I4/mmm ZrH2(101) on R-3c LaAlO3(0001); ML-r²SCAN+rVV10 with HSE06 band edges (remark: this method failed a lab check); electron barrier: 0.76 eV